Surrogate-model predictions

Sc(0001) on Mo2B(101) (CuAl2 structure) was studied in surrogate r2SCAN+rVV10 (remark: this method has passed no lab check, and failed one on pairs that react), where its work of separation equals 4.15 J/m².
Within surrogate r2SCAN+rVV10, rhombohedral perovskite PrAlO3(01-12) covered by orthorhombic RuB2(110) (remark: this method failed a lab check: work of separation) is found to have a work of separation of 1.47 J/m².
Within surrogate r2SCAN+rVV10, tetragonal BaTiO3(100) covered by tetragonal ZnSnAs2(110) is found to have a work of separation of 0.65 J/m².
Within surrogate r2SCAN+rVV10, face-centered cubic Pd(110) covered by D8m W5Si3(110) is found to have a work of separation of 4.39 J/m².
Within surrogate r2SCAN+rVV10, Pm-3n Nb3Te(100) on Fm-3m Cu(110) is found to have a work of separation of 3.58 J/m².
Within surrogate r2SCAN+rVV10, loellingite FeAs2(001) covered by cuprite Cu2O(111) is found to have a work of separation of 1.8 J/m².
orthorhombic La3TaO7(001) covered by tetragonal CoPt(100) was studied in surrogate r2SCAN+rVV10 (remark: this method failed a lab check: work of separation), where its work of separation equals 2.35 J/m².
4H SiC(10-10) covered by orthorhombic P(010) was studied in surrogate r2SCAN+rVV10, where its work of separation equals 1.37 J/m².
Within surrogate r2SCAN+rVV10, SiC(110) [F-43m] covered by tetragonal AlGaAs2(100) [zincblende (110)] is found to have a work of separation of 1.79 J/m².
Within surrogate r2SCAN+rVV10, Fm-3m LaN(100) on I41/a SrMoO4(001) is found to have a work of separation of 0.88 J/m².
Within surrogate r2SCAN+rVV10, AgMg(110) on LiGaO2(100) (β-NaFeO2 structure) (remark: this method failed a lab check: a work of adhesion's change between two substrates) is found to have a work of separation of 1.73 J/m².
AgMg(110) on TiAl-ended Ti3AlC(111) (antiperovskite structure) was studied in surrogate r2SCAN+rVV10 (remark: this method has passed no lab check, and failed one on pairs that react), where its work of separation equals 2.67 J/m².
Within surrogate r2SCAN+rVV10, P-6m2 WC(11-20) on P3121 GaAsO4(0001) (remark: this method failed a lab check: work of separation) is found to have a work of separation of 2.23 J/m².
NaCl-type KI(110) covered by orthorhombic Pt3Ge2(100) was studied in surrogate r2SCAN+rVV10 (remark: this method failed a lab check: work of separation), where its work of separation equals 0.7 J/m².
cubic LiBr(100) covered by tetragonal V3B2(201) was studied in surrogate r2SCAN+rVV10 (remark: this method failed a lab check: work of separation), where its work of separation equals 0.68 J/m².
hexagonal TiB2(10-11) covered by A15 W(110) was studied in surrogate r2SCAN+rVV10, where its work of separation equals 4.45 J/m².